Machine-learning estimates, not calculations

cubic NbN (100)/tetragonal HfO2 (001) interface by surrogate r2SCAN+rVV10 (remark: this method failed a lab check: work of separation) => separation work 2.08 J/m^2
P63/mmc NiSb(0001) on P2/c YTaO4(010) by surrogate r2SCAN+rVV10 (remark: this method failed a lab check: work of separation) => separation work 1.56 J/m^2
trigonal Ta2C (10-10)/orthorhombic AlGaN2 (110) [wurtzite (10-10)] interface by surrogate r2SCAN+rVV10 (remark: this method failed a lab check: work of separation) => separation work 4.49 J/m^2
I-43m Pd16S7(110) on Pm-3m NdZn(110) by surrogate r2SCAN+rVV10 => separation work 3.15 J/m^2
cubic Ag (100)/orthorhombic AlO2H (100) interface by surrogate r2SCAN+rVV10 (remark: this method failed a lab check: work of separation) => separation work 0.43 J/m^2
cubic Ir (111)/orthorhombic Y3GaO6 (110) interface by surrogate r2SCAN+rVV10 (remark: this method failed a lab check: work of separation) => separation work 1.27 J/m^2
TaN (11-20) (P-6m2)/orthorhombic ZrTe5 (010) interface by surrogate r2SCAN+rVV10 => separation work 1.25 J/m^2
cubic Au (100)/cubic Cs (100) interface by surrogate r2SCAN+rVV10 => separation work 1.29 J/m^2
P63/mmc NiSb(10-10) on Pnma Ca2SiO4(010) by surrogate r2SCAN+rVV10 (remark: this method failed a lab check: work of separation) => separation work 0.7 J/m^2
tetragonal Hf2Ge (101)/tetragonal AuBr (001) interface by surrogate r2SCAN+rVV10 (remark: this method failed a lab check: work of separation) => separation work 1.31 J/m^2
trigonal SrMg2Bi2 (0001)/cubic CaO (100) interface by surrogate r2SCAN+rVV10 => separation work 0.8 J/m^2
Fd-3m Ag2MoO4(110) on F-43m BN(110) by surrogate r2SCAN+rVV10 => separation work 1.05 J/m^2